1. double perovskite Ca2MnO6W: ML-r²SCAN+U direction-averaged coefficient of linear thermal expansion (CLTE) at 300 K 10.0 10⁻⁶/K
2. amorphous zirconium-phosphorus-selenium (14 at.% Zr, 21 at.% P and 65 at.% Se): ML-r²SCAN+rVV10 (remark: a learned potential made the glass) energy of formation ΔE_f -0.43 eV atom⁻¹